{"compound": "film of crystalline Pd3Al on a-HfSiO4", "method": "ML-r2SCAN", "remark": "a learned potential made the glass; this method failed a lab check", "effective work function [eV]": 4.9}
{"compound": "titanium nitride Ti3N2", "space_group": "Immm, no. 71", "system": "(1 5 0) facet", "method": "ML-r2SCAN", "work function [eV]": 3.2}